Machine-learning estimates, not calculations

compound & case & method & result \\
\hline
β-Ga2O3 & Ca in place of one Ga atom paired with a Ga vacancy & ML-predicted HSE06 & binding energy (positive if they attract) (Ca_Ga(-1) + v_Ga(-1) → Ca_Ga–v_Ga(-2)) 0.02 eV \\
monoclinic HfO2 & extra F atom between lattice sites adjacent to As occupying one O site & ML-HSE06 & binding energy of the neutral pair 2.78 eV \\